Predictions of a model fitted to DFT for real and hypothetical materials (not first-principles results):

With ML-r2SCAN with HSE06 band edges, we obtain for Fe<sub>Ga</sub> in AlGaAg<sub>2</sub>S<sub>4</sub> (space group I-4) (in the growth that favours it most) (remark: further charges may be stable) a formation energy with Fermi level at valence band top (charge +1) of 0.1 eV.
Calculations on Pd<sub>3</sub>Ir<sub>2</sub>Mg<sub>4</sub>Y<sub>12</sub> (space group Amm2) with ML-r2SCAN meta-GGA yield an elastic constant (C11) of 87 GPa.
Calculations on NbTaRaO<sub>6</sub> (space group Imm2) with ML-r2SCAN meta-GGA yield a widest phonon gap of 40 cm-1.
With ML-r2SCAN + spin-orbit coupling, we obtain for GaKTe<sub>2</sub> (space group C2/c) a conduction spin splitting coefficient α of 0.000 eV Å.
With ML-r2SCAN+rVV10, we obtain for K2RbInP2 (space group Ibam) (at 300 K) a frequency below which heat is carried (50%) of 33 cm-1.
With ML-HSE06 + spin-orbit coupling, we obtain for InAs/In<sub>0.9375</sub>Al<sub>0.0625</sub>As<sub>0.125</sub>P<sub>0.875</sub> (substrate: InP(001)) an estimated first layer's gap of 0.33 eV.
Calculations on IrRuMg<sub>2</sub>Ge<sub>4</sub> (space group Amm2) with ML-r2SCAN meta-GGA yield an elastic constant (C44) of 52 GPa.
Calculations on BiIn<sub>3</sub>Sr<sub>2</sub>Te<sub>5</sub>S<sub>3</sub> (space group Cmc2<sub>1</sub>) (at 300 K) with ML-r2SCAN+rVV10 yield a frequency below which heat is carried (90%) of 86 cm-1.
Calculations on AuGa<sub>2</sub>Nb<sub>2</sub> (space group P4/mbm) with ML-r2SCAN meta-GGA yield a wavelength (dip in reflectance) of 502 nm.
Calculations on FeCo<sub>3</sub>Mg<sub>2</sub>S<sub>8</sub> (space group R-3m) with ML-r2SCAN shifted to the HSE06 gap yield a refractive index at 589 nm (along c) of 3.7.
Calculations on CoAs<sub>2</sub>O<sub>6</sub> (space group Ama2) with ML-r2SCAN+U and HSE06 yield a strongest infrared line's intensity of 1179 km/mol.
Calculations on Zn<sub>2</sub>PtCd (space group P4/mmm) with ML-r2SCAN meta-GGA yield a reflectance (dip in reflectance) of 48 %.